RbY2CuS4 (Cmcm) was studied in ML-r²SCAN, where its low-frequency dielectric constant equals 13.
Within ML-r²SCAN, In₂AgRbSe₄ (I4̄, No. 82) is found to have a modulus of rigidity of 11 GPa.